Predictions of a model fitted to DFT for materials that may not exist.

[ML-r2SCAN with HSE06 band edges] monoclinic ZnSiO₃ in C2/c, Cl-for-O substitution (ClO) (remark: further charges may be stable): transition level above valence band (+1/0) = 4.93 eV
[ML-r2SCAN+rVV10 with HSE06 band edges] monoclinic ordered Cd₀.₅Zn₀.₅Se in Cm, Sm-for-Cd substitution (SmCd) (remark: further charges may be stable; 4f levels left out): transition level above valence band (+1/0) = 1.82 eV
[ML-r2SCAN with HSE06 band edges] Lu2HfCu2As2O13 in P-1, no. 2, As-on-Lu antisite defect (remark: further charges may be stable): transition level above valence band (+1/0) = 1.07 eV
[ML-HSE06] cubic La₃Cu₃P₄ in I4̄3d, La antisite on the Cu site (LaCu) (remark: further charges may be stable): transition level above valence band (+1/0) = 0.80 eV
[ML-HSE06] Hf2ON2 in P1, C on N's site (remark: further charges may be stable): transition level above valence band (+1/0) = 0.78 eV
[ML-HSE06] trigonal Pb₂(BO₃)Br in P321, Se-for-Br substitution (SeBr) (remark: further charges may be stable): transition level above valence band (+1/0) = 0.94 eV
[ML-r2SCAN with HSE06 band edges] cubic Ca₃Al₂Si₃O₁₂ in Ia3̄d, P-for-Si substitution (PSi) (remark: further charges may be stable): transition level above valence band (+1/0) = 5.99 eV
[ML-DD-RSH-CAM] dolomite-type CaSn(BO₃)₂, N-for-O substitution (NO) (remark: further charges may be stable): transition level above valence band (+1/0) = 3.04 eV
[ML-HSE06] KNa3Au2P2 in Pm, Au on P's site (remark: further charges may be stable): transition level above valence band (+1/0) = 0.19 eV
[ML-r2SCAN with HSE06 band edges] P3N5 in C2/c, Si on N's site (remark: further charges may be stable): transition level above valence band (+1/0) = 1.24 eV
[ML-HSE06] cubic ordered Ga₀.₇₅Al₀.₂₅N in P4̄3m, O-for-N substitution (ON) (remark: further charges may be stable): transition level above valence band (+1/0) = 3.65 eV
[ML-HSE06] AuPS4 in P-1, Cl on S's site (remark: further charges may be stable): transition level above valence band (+1/0) = 0.60 eV
[ML-HSE06] triclinic YAg₅Te₄ in P1̄, Te self-interstitial (Teᵢ) (remark: further charges may be stable): transition level above valence band (+1/0) = 0.13 eV
[ML-r2SCAN with HSE06 band edges] Sr2Lu2O5 in C2/m, C on O's site (remark: further charges may be stable): transition level above valence band (+1/0) = 2.27 eV
[ML-HSE06] rhombohedral Sc₂(SiN₂)₃ in R3̄c, H interstitial (Hᵢ) (remark: further charges may be stable): transition level above valence band (+1/0) = 3.10 eV
[ML-r2SCAN+rVV10 with HSE06 band edges] orthorhombic KAlS in Pnma, Si-for-Al substitution (SiAl) (remark: further charges may be stable): transition level above valence band (+1/0) = 0.81 eV
[ML-r2SCAN with HSE06 band edges] monoclinic Ca₅Hf₂N₆ in C2/m, Hf antisite on the N site (HfN) (remark: further charges may be stable): transition level above valence band (+1/0) = 1.60 eV
[ML-HSE06] rhombohedral SrNiF₆ in R3̄m, Gd-for-Sr substitution (GdSr) (remark: further charges may be stable; 4f levels left out): transition level above valence band (+1/0) = 2.19 eV
[ML-HSE06] Ni2Sc2O7 in Fd-3m, F on O's site (remark: further charges may be stable): transition level above valence band (+1/0) = 1.30 eV
[ML-HSE06] triclinic Ge₇Si₂₅ in P1, N-for-Ge substitution (NGe) (remark: further charges may be stable): transition level above valence band (+1/0) = 0.11 eV
[ML-DD-RSH-CAM] monoclinic C₁₆H₁₄CdN₂O₆ in C2/c, O vacancy defect (VO) (remark: further charges may be stable): transition level above valence band (+1/0) = 2.78 eV
[ML-r2SCAN+rVV10 with HSE06 band edges] monoclinic Rb₅ClF₄ in C2/m, F vacancy defect (VF) (remark: further charges may be stable): transition level above valence band (+1/0) = 4.93 eV
[ML-r2SCAN with HSE06 band edges] Sr2BiV3O11 in P-1, interstitial H (remark: further charges may be stable): transition level above valence band (+1/0) = 2.71 eV
[ML-DD-RSH-CAM] tetragonal BeTiSb₂ in I4̄2d, Ti antisite on the Sb site (TiSb) (remark: further charges may be stable): transition level above valence band (+1/0) = 0.17 eV